Estimated by a model fitted to DFT

According to ML-predicted HSE06, a nearest-neighbor pair of a Mg atom occupying a Hf site and B in place of one Hf atom in monoclinic HfO2 (remark: shallow levels aren't counted) has a ε(0/-1) above the valence band maximum of 1.11 eV.

At the estimated HSE06 level, one Na atom in an interstitial position with a single Cl interstitial as its nearest neighbour in baddeleyite (ZrO2) (remark: shallow levels aren't counted) shows a thermodynamic +1/0 level above the valence band of 3.32 eV.

At the ML-estimated HSE06 level, the 1NN complex of I substituting for O with an interstitial K atom in cubic Y2O3 in Ia-3 shows a E_B (neutral) of 1.26 eV.

According to estimated HSE06, Ta on Cu's site next to Zr on Cu's site in cuprite Cu2O has a charge-conserving binding energy for Ta_Cu(+2) + Zr_Cu(+1) → Ta_Cu–Zr_Cu(+3) of -0.79 eV.

At the ML-HSE06 level, migration of interstitial Br in La2O3 in P-3m1 (hexagonal, charge +1) shows an energy barrier for diffusion (excluding formation) of 1.19 eV.

At the ML-HSE06 level, Fe at a site normally held by Al paired with Zn at a site normally held by Al at nearest-neighbour distance in wurtzite AlN shows a complex binding energy with E_F at the conduction band's bottom of -0.49 eV.

At the ML-estimated HSE06 level, As on Ga's site next to interstitial O in wurtzite GaN (remark: shallow levels aren't counted) shows a location of ε(+2/0) above the valence band edge of 1.55 eV.

At the ML-predicted HSE06 level, the nearest-neighbour pair of the Si_O substitutional defect and Zn occupying one In site in bixbyite In2O3 shows a binding energy (Fermi level at the conduction band's bottom) of 0.93 eV.

According to estimated HSE06, a nearest-neighbor pair of substitutional Ca on the Si sublattice and Al replacing a Si atom in β-Si3N4 has an equilibrium binding energy at mid-gap of -1.31 eV.

At the ML-predicted HSE06 level, the nearest-neighbour pair of an interstitial O atom and an extra Cu atom between lattice sites in zinc-blende SiGe (an ordered alloy) shows a binding energy in the neutral charge state of 0.32 eV.

At the surrogate DFT-HSE06 level, substitutional sulfur next to vanadium at an interstitial site in Si shows a pair binding energy (> 0 is attractive) for Fermi energy at the valence band edge of -0.23 eV.

According to estimated r2SCAN, Hf_Si–V_Si pair in the 0 charge state in SiC (3C) has a hopping barrier for long-range diffusion of 5.01 eV.

According to ML-HSE06, the first-neighbour pair formed by interstitial Na and a single Sn atom replacing Al in α-Al2O3 in R-3c has a binding energy of the neutral pair of 3.15 eV.

According to surrogate HSE06, Pt interstitial with charge 0 in MgO (rock-salt) has an energy barrier for diffusion (excluding formation) of 0.69 eV.

According to ML-HSE06, the Ta-on-Zr substitution directly beside a single O vacancy in HfZrO4 in Pc (an ordered alloy) (remark: shallow levels aren't counted) has a thermodynamic charge transition level (0/-1) from the valence band of 4.81 eV.

According to ML-HSE06, gallium in place of one oxygen atom next to a molybdenum atom occupying a gallium site in β-Ga2O3 has an energy lowering upon pairing, Ga_O(+3) + Mo_Ga(+1) → Ga_O–Mo_Ga(+4) of -0.6 eV.